{"compound": "trigonal Pb₂CdS₃", "space_group": "No. 164", "system": "Pb vacancy, at the defect's most favorable μ limit", "method": "ML-r²SCAN+rVV10 with HSE06 band edges", "remark": "further charges may be stable", "defect formation enthalpy with the Fermi energy at midgap [eV]": -0.07}
{"compound": "61.1HfO₂·19.4La₂O₃·19.4Al₂O₃ glass", "method": "ML-r²SCAN+rVV10", "remark": "a learned potential made the glass", "Young's modulus [GPa]": 118}
{"compound": "Sb₁₆Se₇₉S₅ glass", "method": "ML-r²SCAN with HSE06's shift", "remark": "a learned potential made the glass; this method failed a lab check", "estimated Tauc-plot optical bandgap [eV]": 1.26}
{"compound": "tetragonal Li₃ZnBe₂P₃", "space_group": "No. 107", "method": "ML-r2SCAN", "E_f [eV per atom]": -0.59}